Machine-learning estimates, not calculations

We ran ML-estimated r2SCAN+rVV10 on TaB<sub>2</sub>(0001) grown on SrCeN<sub>2</sub>(10-14) (remark: this method failed a lab check: work of separation) and found that its W<sub>sep</sub> is 2.12 J/m2.

When Cu<sub>15</sub>Si<sub>4</sub>(110) grown on NbSi<sub>2</sub>(10-10) is calculated with ML-estimated r2SCAN+rVV10, the W<sub>sep</sub> is 3.57 J/m2.